Estimates, from a fitted model

For each compound: ML-estimated Debye temperature [K]; ML-estimated hardness H [gigapascals]; ML-estimated highest phonon frequency [cm⁻¹]; ML-estimated formation enthalpy [eV per atom]; ML-estimated average atomic volume [Å^3]
Hf$_{0.53}$Te$_{0.47}$ is 240 3.33 177 -0.79 23.4
CeNbSe$_4$ is 220 2.59 263 -1.37 25.0
H$_5$AgIn$_3$ is 200 1.66 1398 0.17 15.38
Mn$_5$Sn$_2$Al (I4/mcm) is 330 4.73 323 -0.13 15.90
AlSe3 is 190 1.14 408 -0.67 25.9
Ga$_{0.98}$Bi$_{0.02}$ is 280 2.33 221 -0.05 19.39
Sr$_{0.6}$Eu$_{0.4}$S (Fm$\bar{3}$m) is 280 2.57 228 -2.46 27.3
La$_3$O$_{0.03}$Ni$_{1.97}$C$_2$N$_{2.9}$ is 320 7.7 1204 -0.94 15.35
DyGdB$_4$ is 570 11.6 738 -0.71 12.30
CeNi$_2$Sn$_7$ is 240 2.80 212 -0.38 22.3
ZrMg is 320 1.34 252 -0.04 22.7
Na$_3$O$_3$Te$_2$ is 250 1.95 544 -1.39 19.10
BaPt$_2$Te is 160 2.40 178 -0.90 24.9
IF$_3$ is 170 1.65 601 -1.33 17.30
SiZn$_{13}$ is 310 3.09 274 -0.03 15.08
CeOs4Ge12 is 340 7.3 305 -0.25 17.08